ML-r2SCAN+rVV10 gives Rh(111) on TaC(001) (rock salt structure) (remark: this method failed a lab check) a work of separation (WoS) of 3.87 J/m². ML-r2SCAN+rVV10 gives the monolayer PtTe2/Y(0001) interface an unrelaxed work of separation W_sep of 2.14 J/m². ML-r2SCAN+rVV10 with HSE06 band edges predicts that a K(110) [Im-3m] contact to Sr3SiO5(101) [P4/ncc] (remark: this method failed a lab check) has an n-type Schottky barrier of 1.74 eV. ML-r2SCAN+rVV10 gives the (201) surface of Li2Al4Te7 (C2) (from the bulk band edges) a VBM depth below vacuum of 5.87 eV. ML-r²SCAN predicts that SmSbS3 (Pmn21) has an E_form of -1.32 eV/atom. ML-r²SCAN gives K2NiSe3 (Pnma) an E_form of -0.82 eV/atom. ML-r²SCAN gives Cs3Ag2ScF9 (P-3m1) an E_form of -2.81 eV/atom. ML-r²SCAN predicts that the (010) surface of Ba6SrCa2 (Fmmm) has an adsorption energy of CO calculated with the r²SCAN functional of -1.68 eV.